Estimates for ideal, clean interfaces

Crystal, Method, Remark, Separation work [J/m^2]
Pm-3m TbHg(111) on I4/mcm W2B(101), estimated r2SCAN+rVV10, -, 3.52
orthorhombic ZrSi (001)/monoclinic Nb2O5 (100), estimated r2SCAN+rVV10, this method failed a lab check: work of separation, 2.12